1. Ga$_{12}$Rh$_{6}$Al in Im$\bar{3}$, no. 204: ML-DFT-r2SCAN absorptive part of the interband relative permittivity at 2 eV 20.5
2. VCoNi$_{14}$ in Amm2, no. 38: ML-DFT-r2SCAN absorptive part of the interband relative permittivity at 2 eV 27.5
3. La$_{8}$Co$_{3}$Si$_{12}$Ni in P1, no. 1: ML-DFT-r2SCAN absorptive part of the interband relative permittivity at 2 eV 18.6
4. ScThCS in P-3m1: ML-DFT-r2SCAN absorptive part of the interband relative permittivity at 2 eV 6.28
5. ordered PdGa$_{2.5}$Al$_{2.5}$ in C2/m, no. 12: ML-DFT-r2SCAN absorptive part of the interband relative permittivity at 2 eV 33.8
6. MnV$_{2}$Zr in Ama2, no. 40: ML-DFT-r2SCAN absorptive part of the interband relative permittivity at 2 eV 27.0
7. Sc$_{5}$Ge$_{3}$N$_{8}$ in I4/mmm, no. 139: ML-DFT-r2SCAN absorptive part of the interband relative permittivity at 2 eV 1.85
8. Ti$_{2}$LiNi$_{9}$ in P4/mmm, no. 123: ML-DFT-r2SCAN absorptive part of the interband relative permittivity at 2 eV 40.2
9. Mn$_{3}$Cr$_{9}$SnPd$_{3}$S$_{24}$ in I4/mmm, no. 139: ML-DFT-r2SCAN absorptive part of the interband relative permittivity at 2 eV 7.3
10. Nd$_{3}$AlSb in Fmmm, no. 69: ML-DFT-r2SCAN absorptive part of the interband relative permittivity at 2 eV 15.7
11. Ba$_{4}$Ca$_{2}$Hf$_{2}$MgGa$_{9}$Ir$_{6}$ in I4mm, no. 107: ML-DFT-r2SCAN absorptive part of the interband relative permittivity at 2 eV 15.1
12. Ba$_{2}$Pt$_{3}$Zn in Cmcm, no. 63: ML-DFT-r2SCAN absorptive part of the interband relative permittivity at 2 eV 13.9
13. La$_{8}$AuSe$_{3}$S$_{4}$ in R$\bar{3}$m, no. 166: ML-r2SCAN+rVV10 absorptive part of the interband relative permittivity at 2 eV 3.14
14. BaInP in Fmm2, no. 42: ML-r2SCAN+rVV10 absorptive part of the interband relative permittivity at 2 eV 8.5
15. LaRh$_{2}$B$_{6}$ in Immm, no. 71: ML-DFT-r2SCAN absorptive part of the interband relative permittivity at 2 eV 16.2
16. CaLiBiSb in P4/nmm, no. 129: ML-r2SCAN+rVV10 absorptive part of the interband relative permittivity at 2 eV 1.56
17. PdB$_{3}$ in P6$_{3}$/mmc, no. 194: ML-DFT-r2SCAN absorptive part of the interband relative permittivity at 2 eV 10.0
18. Zr4PtAu3 in I4/mmm: ML-DFT-r2SCAN absorptive part of the interband relative permittivity at 2 eV 9.4
19. V$_{2}$NiSe$_{2}$S$_{4}$ in C2/m, no. 12: ML-r2SCAN+rVV10 absorptive part of the interband relative permittivity at 2 eV 12.5
20. Ca$_{9}$Al$_{12}$Zn$_{8}$In$_{9}$ in P4mm, no. 99: ML-DFT-r2SCAN absorptive part of the interband relative permittivity at 2 eV 31.7
21. BaCaAlSi$_{3}$ in Fmmm, no. 69: ML-DFT-r2SCAN absorptive part of the interband relative permittivity at 2 eV 6.8
22. LaTiSn$_{3}$ in P6$_{3}$/mmc, no. 194: ML-DFT-r2SCAN absorptive part of the interband relative permittivity at 2 eV 25.1
23. Ba$_{2}$Ir$_{3}$CuGa$_{4}$ in P$\bar{4}$m2, no. 115: ML-DFT-r2SCAN absorptive part of the interband relative permittivity at 2 eV 17.7
24. Ga$_{3}$Ge in Pm$\bar{3}$m, no. 221: ML-DFT-r2SCAN absorptive part of the interband relative permittivity at 2 eV 17.9
25. BaNiHfS$_{3}$ in P3m1, no. 156: ML-DFT-r2SCAN absorptive part of the interband relative permittivity at 2 eV 7.9
26. Tl$_{3}$Zr$_{6}$N$_{4}$ in P6$_{3}$/mmc, no. 194: ML-DFT-r2SCAN absorptive part of the interband relative permittivity at 2 eV 20.5
27. CaPaZn2Ni2Ge4 in Pm: ML-DFT-r2SCAN absorptive part of the interband relative permittivity at 2 eV 20.4
28. SrPt$_{8}$P$_{2}$ in C2/m, no. 12: ML-DFT-r2SCAN absorptive part of the interband relative permittivity at 2 eV 20.6
29. La$_{3}$RhIn$_{3}$Sn$_{2}$ in P$\bar{6}$2m, no. 189: ML-DFT-r2SCAN absorptive part of the interband relative permittivity at 2 eV 22.0
30. In$_{15}$Mn$_{4}$Bi in P4/mmm, no. 123: ML-DFT-r2SCAN absorptive part of the interband relative permittivity at 2 eV 22.3
31. La$_{8}$SnSe$_{3}$S$_{4}$ in R$\bar{3}$m, no. 166: ML-r2SCAN+rVV10 absorptive part of the interband relative permittivity at 2 eV 4.70
32. LaRu$_{2}$SnO in Cmcm, no. 63: ML-DFT-r2SCAN absorptive part of the interband relative permittivity at 2 eV 17.8